Estimated by a model fitted to DFT

According to ML-HSE06, Mg on B's site next to Ni on B's site in h-BN in P63/mmc has a binding energy (positive if they attract) (Mg_B(+1) + Ni_B(0) → Mg_B–Ni_B(+1)) of 1.6 eV.

According to ML-HSE06, the Pd–Li complex (Pd(Si)–Liᵢ) in diamond cubic Si in Fd3̄m has a binding energy (positive if they attract) (Fermi level at the conduction band's bottom) of 0.9 eV.

According to ML-estimated HSE06, the Mo–C complex (Mo(In)–Cᵢ) in bixbyite In₂O₃ has a binding energy (positive if they attract) (Fermi level at the conduction band's bottom) of 1.54 eV.

According to surrogate HSE06, C on Ge's site next to Sb on Ge's site in diamond-cubic Ge in Fd-3m has a binding energy (positive if they attract) (Fermi level at mid-gap) of -0.05 eV.

At the ML-predicted HSE06 level, the O self-interstitial adjacent to a vanadium interstitial defect in monoclinic InGaZnO₄ in P2/m (an ordered alloy) shows a binding energy (positive if they attract) (O_i(0) + vanadium_i(+3) → O_i–vanadium_i(+3)) of 0.45 eV.

At the ML-estimated HSE06 level, the Cl–K complex (Cl(O)–Kᵢ) in sapphire (Al₂O₃) shows a binding energy (positive if they attract) (between neutral defects) of 1.95 eV.

At the ML-estimated HSE06 level, the Ta–Be complex (Ta(W)–Beᵢ) in 2H-WS₂ shows a binding energy (positive if they attract) (Ta_W(-1) + Be_i(+2) → Ta_W–Be_i(+1)) of 1.11 eV.

At the estimated HSE06 level, the Ca–Te complex (Ca(Hf)–Te(O)) in monoclinic HfO₂ in P2₁/c shows a binding energy (positive if they attract) (Fermi level at the host's own trapped hole's level) of 1.79 eV.